Estimates for ideal, clean interfaces

Formula	Theory	Ideal work of separation (W_sep) [J/m2]
Nb3Si2(100) (P4/mbm)/Ta3Al2C(100) (P4132) junction	estimated r2SCAN+rVV10	5.35